Within ML-RPBE, a Hf6FeZn2(10-10) slab in P-62m is found to have an adsorption energy of OH by RPBE of -2.27 eV.
a 2H Cu3Al martensite(001) slab was studied in an ML model of the study of adsorption in HSE06 (starting from r²SCAN's structures), where its adsorption energy of S by HSE06 equals -1.24 eV.